formula  space group  method  transverse sound speed [km/s]
Hf6Ru7Ga16  Fm-3m  ML-r2SCAN meta-GGA  2.4
BaMg$_{2}$Cu$_{4}$Pt$_{2}$O$_{9}$  Pmmn  ML-r2SCAN+U  2.6
Sn3W(VO4)6  R3  ML-r2SCAN meta-GGA  2.6
Rh$_{34}$H$_{26}$Co$_{2}$N$_{8}$O$_{10}$  P$\bar{1}$  ML-r2SCAN+rVV10  2.9
K$_{4}$Pt$_{2}$ZrGa  R$\bar{3}$m  ML-r2SCAN meta-GGA  1.19
CaLaMg$_{2}$Co$_{2}$Si$_{2}$Ag$_{2}$  I$\bar{4}$m2  ML-r2SCAN meta-GGA  2.8
CaY14Ga7Ni21Sn30  P-4m2  ML-r2SCAN meta-GGA  2.5
sodium nitride  P6$_{3}$/mmc  ML-r2SCAN meta-GGA  3.1
ErBi$_{2}$Si$_{2}$  Cmme  ML-r2SCAN meta-GGA  1.6
Br3BiF6  P21/c  ML-r2SCAN meta-GGA  1.3
Co$_{6}$Ga$_{5}$Al  Cmmm  ML-r2SCAN meta-GGA  3.3
ordered Cs$_{1.5}$Rb$_{0.5}$HfO$_{3}$  Ama2  ML-r2SCAN meta-GGA  1.7